Values estimated by a neural network for materials that may not exist (not first-principles results)

We ran ML-r²SCAN on Zr6CMg5 (C2/m, monoclinic) and found that its reflectance (633 nm) is 56.0 %.
When CaAg2Zn2 (I4/mmm, tetragonal) is calculated with ML-r²SCAN, the reflectance (633 nm) is 83.9 %.
We ran ML-r²SCAN+rVV10 on BaZrSb2 (R-3m, rhombohedral) and found that its reflectance (633 nm) is 35.7 %.
We ran ML-r²SCAN on LaNi3Sn2 (P6/mmm) and found that its reflectance (633 nm) is 46.8 %.